Formula; Symmetry; Method; B_0 [GPa]
Rb2GeTe5; P422; ML-r²SCAN; 13
CsFe3Se2S4; Pbcm; ML-r²SCAN; 24
Zr7In3; Cmmm; ML-r²SCAN; 97
SrPtV; I4/mmm; ML-r²SCAN; 57
LiHo4BiTe6S2; Cm; ML-r²SCAN; 34
Na2LiPaS4; P2/m; ML-r²SCAN+rVV10; 40
SrNiPtB2; I-4m2; ML-r²SCAN; 104
Y6Zn2S; P21/c; ML-GGA-PBEsol; 55
Na6TaAsS8; P-4; ML-r²SCAN+rVV10; 25
Cu5Zn; Cmmm; ML-r²SCAN; 153
GaSn8Ge7Ru16; I-43m; ML-r²SCAN; 191
Y2ZnSi2; C2/m; ML-r²SCAN; 90
Co4GeAs3; P-6m2; ML-r²SCAN; 166
BaLaRu; C2/m; ML-r²SCAN+rVV10; 20
Fe15AgSbP; Immm; ML-r²SCAN; 147
SrZn4Sn3; P4/mmm; ML-r²SCAN; 54